Neural-network predictions for materials that may not exist (not simulated directly)

crystal, space group, functional, predicted band gap E_g [eV]
triclinic Ge9O26SiY4, P1, ML-r²SCAN+rVV10, 4.16
KRbSiGeSe5, C2/m, ML-r²SCAN+rVV10, 2.02
hexagonal Sb3ZnZr5, P63/mcm, ML-r2SCAN meta-GGA, 0.00
trigonal F6HgNaRb, P312, ML-r2SCAN meta-GGA, 1.25